Estimates for ideal, clean interfaces

{"formula": "I41/amd YSi2(001) on P-6m2 MoP(10-11)", "xc": "estimated r2SCAN+rVV10", "work of separation (WoS) [J/m2]": 2.86}
{"formula": "Ca (111) coating on PbWO4 (101)", "xc": "estimated r2SCAN+rVV10", "remark": "this method failed a lab check: a work of adhesion's change between two substrates", "interfacial cleavage energy [J/m2]": 1.35}
{"formula": "BaNbO3 (110)/Sc2S3 (001)", "xc": "estimated r2SCAN+rVV10", "remark": "this method failed a lab check: work of separation", "work of separation (WoS) [J/m2]": 1.25}
{"formula": "LiNbO2 (0001)/CaTe (100)", "xc": "estimated r2SCAN+rVV10", "work of separation (WoS) [J/m2]": 0.49}
{"formula": "TbAs (100)/BaSe (100)", "xc": "estimated r2SCAN+rVV10", "remark": "this method failed a lab check: work of separation", "work of separation (WoS) [J/m2]": 0.61}
{"formula": "Ga2AsP (001) [zincblende (100)]/LaScO3 (001)", "xc": "estimated r2SCAN+rVV10", "work of separation (WoS) [J/m2]": 1.23}
{"formula": "CoAl (110)/AuI (001)", "xc": "estimated r2SCAN+rVV10", "remark": "this method failed a lab check: work of separation", "work of separation (WoS) [J/m2]": 0.67}
{"formula": "Sr2TiO4 (001)/BaZnOS (010)", "xc": "estimated r2SCAN+rVV10", "work of separation (WoS) [J/m2]": 0.39}
{"formula": "P-62m TaN(11-20) on Fm-3m CoSi2(110)", "xc": "estimated r2SCAN+rVV10", "work of separation (WoS) [J/m2]": 2.34}
{"formula": "P63/mmc AuSn(10-10) on I-42d CdSnP2(110)", "xc": "estimated r2SCAN+rVV10", "remark": "this method failed a lab check: work of separation", "work of separation (WoS) [J/m2]": 1.35}
{"formula": "BaAg2 (112)/YbIn (110)", "xc": "estimated r2SCAN+rVV10", "work of separation (WoS) [J/m2]": 1.44}
{"formula": "TiAl3 (112)/HfO2 (010) [Pbca]", "xc": "estimated r2SCAN+rVV10", "remark": "this method failed a lab check: work of separation", "work of separation (WoS) [J/m2]": 2.13}